Compound & Space group & Case & Method & Result \\
\hline
Fe2AgAl & I4/mmm & neutral Fe vacancy, Fe-rich & ML-r2SCAN meta-GGA & formation enthalpy 1.0 eV \\
PtSn$_8$ & I4/mmm, No. 139 & - & ML-r2SCAN meta-GGA & plasma frequency 6.6 eV \\